Estimates, from a fitted model

For each compound: ML-estimated highest optical mode frequency [cm⁻¹]; ML-estimated atomic volume [Å³ per atom]; ML-estimated T_m [K]; ML-estimated hardness [GPa]
TbMnO4: 799 12.74 1782 8.4
Ba2CoSi3: 447 25.1 1384 5.0
Cd0.18Zn0.82Se: 230 23.7 1574 1.41
CsK2AlF6: 598 17.04 1164 1.79
Hf5Bi3C: 470 20.8 1909 4.40
RbMg2Ru2F13: 691 13.60 943 4.71
Sr3In2(PO4)4: 1155 12.93 1635 5.2
Mg11C2N10: 1906 12.58 1591 5.1
K3LaB2O6: 1289 15.27 1463 3.65
F-43m AlTa4S8: 486 18.55 1837 7.0
Dy7O12: 609 14.84 2743 7.7
NbOSe: 602 17.51 1577 5.6
RuSiO4: 969 10.44 1505 16.7
P-6 Nd2Co12P7: 435 12.57 1626 9.4
Hf3N: 535 17.15 2533 8.1
Pt3AsO5: 779 12.39 1337 7.6
barium sulphite: 1026 16.12 1314 2.35
Cs2Na3MnInCl10: 313 27.7 758 0.74
CdCu6As4Cl6: 294 20.9 818 1.92
BiGa3(BO3)4: 1323 9.97 1364 9.4
Sr6Na2Cr2N8O: 921 16.21 1519 5.5
K2SeS3: 440 28.9 613 0.87
lithium tetrahydrogallate: 1901 11.98 341 1.27
CaCS2: 1085 21.7 1134 2.10
Zn3InAgSe5: 236 24.4 1324 1.74
H2PtO3: 2009 8.47 855 6.3
SnSiTe3: 482 31.3 840 1.33
Cmcm LiTa2N3: 670 10.02 2411 21.0
SrCdBi2: 129 31.0 951 0.94
ZrCuO3: 739 11.85 2007 8.0
RbHf3TaS9: 416 25.9 1615 2.71
scandium sesquiselenide: 284 23.9 1813 3.46